These calculated values have been blurred a little, so none is exact.

Approximate r²SCAN+rVV10 with HSE06 band edges valence-band offset (BN minus ScOBr) for a ScOBr/BN van der Waals heterostructure (remark: this method failed a lab check: barrier for holes): about 1.6 eV.
As for a complex of Pt on a lattice site and Al on a lattice site in c-Si, the binding energy of the complex (positive = bound) for neutral defects with approximate HSE06 comes out at about 1.41 eV.
The binding energy of the complex (positive = bound) for (N(P)–Zn(Ga))⁻¹ formed from N(P)⁰ + Zn(Ga)⁻¹ for a complex of substitutional Zn on the Ga site and substitutional N on the P site in zinc-blende GaP, according to approximate r²SCAN, is about 0.18 eV.
In this work, the barrier height Φ_Bn for a Nb₃Ge(110)/Lu₂WO₆(001) Schottky contact (remark: this method failed a lab check: a barrier's change between two metals on one substrate) at the approximate r²SCAN+rVV10 with HSE06 band edges level is 1.11 eV.
Property: (0/+1) level relative to the valence band maximum; system: a complex of substitutional Si on the Al site and substitutional N on the O site in rhombohedral perovskite LaAlO₃; approximate PBE0 value: 2.07 eV.
For a substitutional Zn impurity (Ge or Si site) at the Si₀.₅Ge₀.₅-on-Si(001) interface (1.69×10¹⁴ per cm²) (remark: the alloy is an ordered stand-in), the partitioning energy (bulk Si₀.₅Ge₀.₅ minus bulk Si) expected from approximate HSE06 is about -0.54 eV.
For a system consisting of MoSi2 on Si(001), with segregated Bi (remark: this method failed its lab check), the approximate r²SCAN with HSE06 band edges barrier height Φ_Bp is about 0.3 eV.
The approximate HSE06 data give the binding energy of the complex (positive = bound) for neutral defects for a complex of an interstitial Ni atom and Bi on a lattice site in diamond cubic Si (#227) as 0.11 eV.
Next is the Ge/Si(110) interface, where approximate HSE06 puts the conduction-band offset (Ge minus Si) at -0.07 eV.
When a complex of a N-site vacancy and substitutional Ge on the Si site in beta-Si₃N₄ is treated with approximate r²SCAN, the (-3/-2) level relative to the valence band maximum is about 3.88 eV.
Approximate HSE06 binding energy of the complex (positive = bound) for neutral defects for a complex of substitutional Na on the Sn site and substitutional In on the Sn site in romarchite (SnO): 0.2 eV.
Here the conduction-band offset (WSeTe minus WTeS) for a WSeTe/WTeS van der Waals heterostructure is given by approximate r²SCAN+rVV10 with HSE06 band edges as 1.06 eV.
The short answer is that the approximate r²SCAN+rVV10 with HSE06 band edges valence-band offset (Bi₂Se₃O₁₀ minus ZrO₂) for tetragonal ZrO₂(001) with a Bi₂Se₃O₁₀(100) overlayer is -0.16 eV.
For Te_P at the In₀.₅Al₀.₅P/In₀.₅Ga₀.₅P(001) interface (1.55×10¹⁴ per cm²), the approximate r²SCAN impurity segregation energy (interface minus bulk In₀.₅Ga₀.₅P) is 0.0 eV.
The approximate r²SCAN+rVV10 with HSE06 band edges result for the conduction-band offset (GaS minus antimonene) of GaS on antimonene is about -0.17 eV.
Entry for Sn interstitial migration in tetragonal SrTiO₃ (4+ charge state): approximate r²SCAN barrier to long-range migration in three dimensions = about 2.02 eV.
